Estimated by a model fitted to DFT

We ran ML-r²SCAN+rVV10 on a cubic YH2(110)/orthorhombic Mo2C(010) junction and found that its ideal work of separation is 2.81 J/m².

We ran ML-r²SCAN+rVV10 on a fcc Pd(111)/rhombohedral RbLuS2(0001) junction (remark: this method failed a lab check: work of separation) and found that its ideal work of separation is 0.47 J/m².

We ran ML-r²SCAN+rVV10 on Fm-3m Al(111) on Fm-3m K2SnCl6(110) (remark: this method failed a lab check: work of separation) and found that its ideal work of separation is 0.58 J/m².

We ran ML-r²SCAN+rVV10 on a tetragonal Ba2Nb5O9(001)/hexagonal WC(10-10) junction and found that its ideal work of separation is 3.09 J/m².

When a cubic HfN(100)/NaTl-type LiGa(100) junction is calculated with ML-r²SCAN+rVV10, the ideal work of separation is 1.99 J/m².

We ran ML-r²SCAN+rVV10 on a B2 TbMg(110)/oP10-CrB4(100) junction and found that its ideal work of separation is 3.86 J/m².

We ran ML-r²SCAN+rVV10 on an orthorhombic Cu2SnTe3(010)/C15 MgCu2(111) junction and found that its ideal work of separation is 1.41 J/m².

When a hexagonal Ru7B3(0001)/fcc Rh(111) junction is calculated with ML-r²SCAN+rVV10, the ideal work of separation is 4.92 J/m².